Q: What does ML-r2SCAN on a learned potential's paths give for Si migration by the interstitial mechanism in Lu2Si2O7 (space group P-1) (charge: 1, path: the easiest)?
A: The activation barrier for hopping is 1.30 eV.

Task: estimate the ML-HSE06 result for the (0001) surface of GaGeTe (space group R-3m) (from the bulk band edges).
Answer: ionization energy 4.77 eV

Task: estimate the ML model of the study of a defect (r2SCAN, against HSE06's band edges, with one trapped carrier's self-interaction removed) result for substitutional arsenic on the oxygen site in hexagonal AgAuO<sub>4</sub>Y<sub>2</sub> (space group P-6m2, no. 187) (remark: further charges may be stable).
Answer: defect formation energy at mid-gap under the most favorable growth conditions 6.87 eV

Q: What does ML-r²SCAN give for La2Th2Mg (space group C2/m)?
A: The formation energy per atom is 0.02 eV atom⁻¹.